Learned estimates of DFT results for known or invented materials

ML-r2SCAN meta-GGA run on tetragonal ZrNiRhCu [I4̄m2, no. 119] finished: Drude plasma frequency = 4.29 eV
ML-r2SCAN meta-GGA run on orthorhombic La₈Y₅ScRuRh₉ [Pmma, no. 51] finished: Drude plasma frequency = 2.75 eV
ML-r2SCAN meta-GGA run on orthorhombic Ce₃ZnS₆ [Cmc2₁, no. 36] finished: Drude plasma frequency = 0.27 eV
ML-r2SCAN meta-GGA run on hexagonal Mg₆CoIn₂ [P6̄2m, no. 189] finished: Drude plasma frequency = 4.10 eV